Surrogate-model predictions

Q: What does estimated HSE06 give for the I_O-F_i pair in baddeleyite-type HfO2?
A: The binding energy (positive if they attract) (I_O(+5) + F_i(+1) → I_O–F_i(+6)) is 1.74 eV.

Task: estimate the ML-predicted HSE06 result for the nearest-neighbour pair of the Mn_Ga substitutional defect and one O atom in an interstitial position in wurtzite GaN.
Answer: binding energy with the Fermi level at the conduction band's bottom -0.37 eV

Q: What does surrogate HSE06 give for a complex of boron at a carbon site and a nitrogen atom at an interstitial site in 4H-SiC (remark: shallow levels aren't counted)?
A: The -1/-2 ionization level above the VBM is 2.86 eV.

Q: What does ML-predicted r2SCAN give for Ge_Zr bound to a nearest-neighbour Zr vacancy carrying total charge -4 in tetragonal ZrO2?
A: The rate-limiting migration barrier is 2.83 eV.

Q: What does ML-HSE06 give for substitutional boron neighboring vanadium at an interstitial site in diamond (carbon)?
A: The binding energy (positive if they attract) (Fermi level at the valence band's top) is 2.77 eV.

Task: estimate the estimated r2SCAN result for the +3 state of vacancy-mediated P_N (V_N partner) in β-Si3N4.
Answer: rate-limiting migration barrier 3.73 eV